Estimated by a model fitted to DFT

formula, method, remark, ideal work of separation (W_sep) [J/m^2]
Ta3B2 (111) [P4/mbm] on top of Co2MnSi (111) [Fm-3m], ML-estimated r²SCAN+rVV10, -, 4.8
LaRh2 (100) [Fd-3m] on top of Ni3N (0001) [P6322], ML-estimated r²SCAN+rVV10, -, 3.4
Hf2Te (001) [C2/m] on top of Al (110) [Fm-3m], ML-estimated r²SCAN+rVV10, -, 1.1
V6C5 (0001) [P3112] on top of MgS (100) [Fm-3m], ML-estimated r²SCAN+rVV10, this method failed a lab check: work of separation, 0.9